These calculated values have been blurred a little, so none is exact

monoclinic hafnia, Cu interstitial migration, 2+ charge state, unpaired electrons: 1
functional: approximate r2SCAN meta-GGA
E<sub>mig</sub> for 3D diffusion: 3.58 eV

GaN [P63mc], S migration by the interstitial mechanism, wurtzite, charge 0
functional: approximate HSE06 hybrid DFT
barrier to migration along the (0 0 1) plane: 1.21 eV

fcc iridium, Ir-vacancy-assisted migration of Ir-site Pt
functional: approximate r2SCAN meta-GGA
E<sub>mig</sub> for 3D diffusion: 2.81 eV

TiO2 [P42/mnm], Y migration by the vacancy mechanism, rutile, on Ti's site, paired with a vacancy of Ti, charge -5
functional: approximate HSE06 hybrid DFT
remark: The guest and the vacancy have formal charges of one sign, so they may repel, and be kept together only by the definition
migration barrier E<sub>m</sub> in the [0 0 1] direction: 1.75 eV

corundum aluminum oxide, He interstitial migration, neutral charge state
functional: approximate r2SCAN meta-GGA
E<sub>mig</sub> for 3D diffusion: 2 eV

rock-salt magnesium oxide, O-vacancy-assisted migration of O-site C, neutral charge state, unpaired electrons: 2
functional: approximate HSE06 hybrid DFT
remark: If the spin changes on the way, to 0 unpaired electrons, the barrier in r2SCAN could be as low as 3.45 eV; If the spin changes on the way, to 0 unpaired electrons, the barrier in HSE06 could be as low as 3.22 eV
E<sub>mig</sub> for 3D diffusion: 4.08 eV

bulk 2H-tungsten diselenide, Pd interstitial migration, neutral charge state
functional: approximate r2SCAN meta-GGA
barrier to migration along the (0 0 1) plane: 1.16 eV

diamond-cubic silicon, As interstitial migration, 1+ charge state
functional: approximate r2SCAN meta-GGA
remark: In r2SCAN a form with the displaced host atom further from the guest, or the host further rearranged, lies up to 0.1 eV below the lowest compact form
E<sub>mig</sub> for 3D diffusion: 0.57 eV